La8Ti12Ga4NiSn3Ir12 (P-4m2) / ML-r2SCAN meta-GGA (remark: probably metallic, and in good metals electrons carry most of the heat) / amorphous limit of the lattice thermal conductivity: 0.63 W/m·K
Cu3SiSe4 (P1) / ML-r2SCAN meta-GGA (remark: probably metallic, and in good metals electrons carry most of the heat) / amorphous limit of the lattice thermal conductivity: 0.66 W/m·K
ordered SrGa0.5In0.5 (Fm-3m) / ML-r2SCAN meta-GGA (remark: probably metallic, and in good metals electrons carry most of the heat) / amorphous limit of the lattice thermal conductivity: 0.43 W/m·K
Co5Pt6Si (P-3m1) / ML-r2SCAN meta-GGA (remark: probably metallic, and in good metals electrons carry most of the heat) / amorphous limit of the lattice thermal conductivity: 0.9 W/m·K
Zn2Os2O7 (Fd-3m) / ML-r2SCAN meta-GGA / amorphous limit of the lattice thermal conductivity: 1.5 W/m·K
IrNiB (Fmmm) / ML-r2SCAN meta-GGA (remark: probably metallic, and in good metals electrons carry most of the heat) / amorphous limit of the lattice thermal conductivity: 1.3 W/m·K
Ba3Ge4Bi6 (P-3) / ML-r2SCAN+rVV10 (remark: probably metallic, and in good metals electrons carry most of the heat) / amorphous limit of the lattice thermal conductivity: 0.29 W/m·K
BeSnOTe (Pnma) / ML-r2SCAN+rVV10 / amorphous limit of the lattice thermal conductivity: 0.58 W/m·K
Ge2MnTe2Zr2 (P-4m2) / ML-r2SCAN meta-GGA (remark: probably metallic, and in good metals electrons carry most of the heat) / amorphous limit of the lattice thermal conductivity: 0.63 W/m·K
Ni2CrTi3(PO4)6 (R3) / ML-r2SCAN+U / amorphous limit of the lattice thermal conductivity: 1.8 W/m·K
MoSn2O6 (P42/mnm) / ML-r2SCAN+U / amorphous limit of the lattice thermal conductivity: 1.6 W/m·K
Mn2In2Cu7Ru (F-43m) / ML-r2SCAN meta-GGA (remark: probably metallic, and in good metals electrons carry most of the heat) / amorphous limit of the lattice thermal conductivity: 1.0 W/m·K
Sr2ScNi2GaO7 (P-1) / ML-r2SCAN+U / amorphous limit of the lattice thermal conductivity: 1.3 W/m·K
C7H3NO4Zn (Pna21) / ML-r2SCAN+rVV10 / amorphous limit of the lattice thermal conductivity: 1.0 W/m·K
Ca4Ga2O7 (P21/c) / ML-r2SCAN meta-GGA / amorphous limit of the lattice thermal conductivity: 1.3 W/m·K
ZrNiOs2 (Cmcm) / ML-r2SCAN meta-GGA (remark: probably metallic, and in good metals electrons carry most of the heat) / amorphous limit of the lattice thermal conductivity: 1.0 W/m·K